* Cu<sub>4</sub>Ti<sub>3</sub>O<sub>8</sub> [R32]: ML-r2SCAN+U d(log moment)/d(log volume) 0.20
* Ca4Fe3RuO12 [P4/mmm]: ML-r2SCAN+U d(log moment)/d(log volume) 0.26